| Crystal | Functional | Remark | Work of separation [J/m²] |
|---|---|---|---|
| Im-3m Ta(110) deposited on C2/c LaNbO4(110) | ML-r2SCAN+rVV10 | this method failed a lab check | 1.39 |
| F-43m GaAs(111)A deposited on Pnma NiGe(001) | ML-r2SCAN+rVV10 | this method failed a lab check | 1.72 |
| Pm-3m TbMg(100) deposited on P3221 SiO2(01-11) | ML-r2SCAN+rVV10 | this method failed a lab check | 2.75 |
| Cmc21 SrBi2Ta2O9(100) deposited on Cmc21 Bi2GeO5(110), lattice match 3 | ML-r2SCAN+rVV10 | this method failed a lab check | 1.17 |
| P21/c HfO2(11-1) on Pnnm NiSb2(101) | ML-r2SCAN+rVV10 | this method failed a lab check | 0.62 |
| I-43d Th3Sb4(110) on F-43m BeTe(110) | ML-r2SCAN+rVV10 | this method failed a lab check | 0.68 |
| R-3m GeSb2Te4(0001) deposited on P42/mnm MgF2(100) | ML-r2SCAN+rVV10 | this method failed a lab check | 0.19 |
| P63mc CdS(11-20) deposited on Fm-3m TaN(100) | ML-r2SCAN+rVV10 | this method failed a lab check | 1.11 |